# Neural-network predictions (not calculations)

ML-r²SCAN+U+rVV10 run on CsMgFeCl6 [P312] finished: hole mass (along c) = 16.9 m_e